Estimates, from a fitted model

For each compound: ML-estimated band gap [eV]; ML-estimated average volume per atom [Å³]; ML-estimated static dielectric constant; ML-estimated bulk modulus B [GPa]
Ga$_{0.62}$Sb$_{1.38}$Te$_{0.3}$ = 0.51 29.7 22.1 41.2
CoTi$_{5}$Pr$_{2}$O$_{14}$ = 2.1 11.45 36.1 164
P4/ncc PbSe3Ag4 = 0.60 23.0 28.2 47.5
Zn$_{0.99}$Be$_{0.01}$H$_{8}$C$_{2}$S$_{2}$N$_{6}$ = 4.2 11.08 4.90 14.7
InSnTlO$_{4}$ = 2.8 14.95 19.5 98
Cd$_{3}$Te$_{2}$WO$_{10}$ = 3.8 14.54 17.2 61
KZnPO3 = 5.5 15.56 7.1 43.8
Na$_{1.5}$Li$_{0.5}$MgScF$_{7}$ = 8.9 12.37 6.7 57
Ga$_{0.94}$Sb$_{1.06}$Se$_{0.3}$ = 0.68 27.9 17.5 49.0
ZnNa$_{2}$Ge$_{4}$S$_{10}$ = 3.1 23.1 9.0 27.1
Ba2Gd2O5 = 4.7 17.96 22.1 97
GdCrSb$_{2}$O$_{8}$ = 2.7 12.12 14.0 154
K$_{3}$NaSn$_{3}$S$_{7.6}$O$_{0.4}$ = 2.8 27.2 9.2 20.4
GdNaRb$_{2}$Cl$_{6}$ = 5.8 29.9 6.8 21.7
CaK$_{2}$SiO$_{4}$ (No. 29) = 5.5 15.63 8.8 59
NaLuTe$_{2}$O$_{6}$ = 3.9 15.45 10.6 43.3
Zn$_{4}$MnS$_{5}$ = 3.5 20.2 8.7 71
GeGd0.05C0.95 (P63mc, hexagonal) = 1.9 13.25 11.6 158
K2AgSn0.9Al0.1Ge4 = 1.0 27.6 17.6 28.9
As0.81P0.19 = 0.32 21.7 18.6 35.6
Cd$_{4}$As$_{2}$O$_{3}$ = 1.1 18.03 20.1 78
Cl$_{5}$K$_{2}$PdRb = 1.9 29.5 5.4 14.1
In$_{0.1}$Sn$_{0.9}$O$_{2}$ = 3.9 11.88 12.9 204
FeAg$_{2}$SiSe$_{4}$ = 1.7 23.5 10.1 54
SnNiTl$_{2}$Se$_{4}$ = 0.9 26.0 27.8 28.1
Rb$_{4}$Ge$_{3}$Se$_{15}$ = 2.0 31.0 9.0 15.3
Bi$_{2}$Co$_{4}$I$_{3}$ = 1.1 24.5 14.0 32.0
TaErS$_{4}$ = 1.7 21.7 18.1 62
CdBaOS = 2.9 22.0 14.2 59
Zn$_{0.85}$Ni$_{0.15}$P$_{2}$O$_{6}$ = 5.9 11.71 6.3 75
Ba1.574Zn0.15H2.447Cl = 3.3 20.7 10.1 30.5
Ni$_{1.98}$Zn$_{0.02}$SiO$_{4}$ = 4.5 9.55 7.4 201